Estimates, from a fitted model

For each compound: ML-estimated formation enthalpy [eV/at.]; ML-estimated volume per atom [Å³]; ML-estimated total thermal conductivity [W/(m K)]
Cd(HS)2 -0.39 18.09 2.95
Mg2Pb2Si3O10 -2.70 12.49 2.88
B2Pd -0.13 9.31 44.8
ZrSrF6 -4.09 16.00 2.17
CsZnFeCl6 -1.49 28.2 1.18
EuLu3V5O18 -3.05 13.28 4.42
AlHS2 -0.90 18.56 6.8
auric sulfide (Au2S3) (#43) 0.03 22.1 2.85
Ga5Bi3O12 -1.83 12.90 3.95
Sm2Sn2S7 -1.38 21.9 1.01
LaCo0.8Sc0.2O2.992 -2.80 11.64 3.02
ScHS2 -1.43 18.99 4.70
NaH3F4 -2.04 10.98 2.72
NaCo2 0.16 14.73 23.7
Ni2SO5 -1.45 10.93 5.3
TlAu -0.10 22.9 40.2
YSb3 -0.65 27.2 14.4
Cs3K4Sb2Pb2Br21 -1.31 36.2 0.284
Cs3GaCl6 -2.03 34.2 0.50
ZnFePd (P63/mmc) -0.28 13.72 34.9
gallium monoxide (GaO) -1.99 14.67 20.1
Mg3CoSnPt3F24 -2.37 12.51 2.45
Mn1.2Ni0.8P2S6 -0.58 20.0 4.20
LaMn2 (#194) -0.03 20.3 3.30